| crystal | symmetry | method | universal anisotropy factor A_U |
|---|---|---|---|
| tetragonal scandium vanadium silicide ScV₂Si₂ | P4/mbm | ML-DFT-r2SCAN | 0.184 |